Estimates, from a fitted model

Columns: ML-estimated lattice constant c [angstroms]; ML-estimated bulk modulus K [GPa]; ML-estimated volume per atom V₀ [Å³/atom]
InCuTeS [P4/nmm] is 11.38 53 25.0
TmCaAsO [R-3m, no. 166] is 21.02 80 19.52
Sr2Co2OS2F2 [I4/mmm] is 19.33 70 15.99
Mn2Lu [P6_3/mmc, no. 194] is 7.63 90 16.78
Ba4Ge3Se9Br2 [P63] is 11.02 28 31.2
SrAsSe2F [P4/nmm, no. 129] is 11.98 36 23.2
MgYPO [P4/nmm, no. 129] is 15.83 100 17.07
Mn3O2 [R-3, no. 148] is 9.44 120 11.72